A fitted model's guesses for known or invented materials (not first-principles results):

Fm-3m MgS(100) on P4/nmm Bi2OS2(001), fit 2 by ML-r²SCAN+rVV10 (remark: this method failed a lab check) -> work of separation 0.5 J/m²
Pm-3m LuMg(100) on P4mm BaTiO3(110) by ML-r²SCAN+rVV10 (remark: this method failed a lab check) -> work of separation 2.6 J/m²
film of ruthenium diantimonide (010) on neodymium(III) sulfide (100) by ML-r²SCAN+rVV10 (remark: this method failed a lab check) -> work of separation 0.6 J/m²
film of titanium nitride (100) on cubic hafnium oxide (110) by ML-r²SCAN+rVV10 (remark: this method failed a lab check) -> work of separation 1.5 J/m²
film of tantalum dioxide (100) on tungsten disulfide (0001) by ML-r²SCAN+rVV10 (remark: this method failed a lab check) -> work of separation 0.2 J/m²
film of platinum diphosphide (100) on potassium hexafluorosilicate (111) by ML-r²SCAN+rVV10 (remark: this method failed a lab check) -> work of separation 0.2 J/m²
P4/nmm PrOBr(001) on P63mc InN(10-10) by ML-r²SCAN+rVV10 (remark: this method failed a lab check) -> work of separation 0.4 J/m²
film of arsenic telluride (001) on ruthenium(10-10) by ML-r²SCAN+rVV10 (remark: this method failed a lab check) -> work of separation 3.0 J/m²
film of VTc(100) on polonium(100), coincidence cell 2 by ML-r²SCAN+rVV10 (remark: this method failed a lab check) -> work of separation 3.0 J/m²
film of cubic copper(I) iodide (111)A on NbIr(101) by ML-r²SCAN+rVV10 (remark: this method failed a lab check) -> work of separation 1.7 J/m²
film of silica(100) (P41212) on Sr2Sn(100) by ML-r²SCAN+rVV10 (remark: this method failed a lab check) -> work of separation 2.8 J/m²
film of scandium(III) telluride (001) on TiW(110) [bcc (110)] by ML-r²SCAN+rVV10 (remark: this method failed a lab check) -> work of separation 2.0 J/m²
I4/m CsAgO(110) on C2/m Ni3Sn4(100) by ML-r²SCAN+rVV10 (remark: this method failed a lab check) -> work of separation 1.2 J/m²
film of cadmium cyanamide (01-12) on BiGaO3(100), coincidence cell 3 by ML-r²SCAN+rVV10 (remark: this method failed a lab check) -> work of separation 0.9 J/m²
film of tantalum pentoxide (100) on calcium sulfide (100) by ML-r²SCAN+rVV10 (remark: this method failed a lab check) -> work of separation 0.7 J/m²
film of strontium tungstate (001) on Co2AlSi2(0001) by ML-r²SCAN+rVV10 (remark: this method failed a lab check) -> work of separation 1.0 J/m²
film of BaMg2As2(0001) on Cu3VS4(110) by ML-r²SCAN+rVV10 (remark: this method failed a lab check) -> work of separation 1.0 J/m²
film of YPd3(110) on magnesium metagermanate (110), coincidence cell 2 by ML-r²SCAN+rVV10 (remark: this method failed a lab check) -> work of separation 1.4 J/m²
film of Nb2Se(001) on zinc germanium arsenide (110) by ML-r²SCAN+rVV10 (remark: this method failed a lab check) -> work of separation 0.9 J/m²
film of Ti3InN(100) on PdP2O6(210) by ML-r²SCAN+rVV10 (remark: this method failed a lab check) -> work of separation 2.8 J/m²
film of lanthanum nitride (100) on Hf3Si2(110) by ML-r²SCAN+rVV10 (remark: this method failed a lab check) -> work of separation 2.6 J/m²
film of platinum(111) on aluminum titanate (011) by ML-r²SCAN+rVV10 (remark: this method failed a lab check) -> work of separation 1.0 J/m²
film of nickel disilicide (111) on yttrium monosilicide (111), coincidence cell 2 by ML-r²SCAN+rVV10 (remark: this method failed a lab check) -> work of separation 2.2 J/m²
film of trigonal lanthanum oxide (0001) on titanium disulfide (0001) by ML-r²SCAN+rVV10 (remark: this method failed a lab check) -> work of separation 0.4 J/m²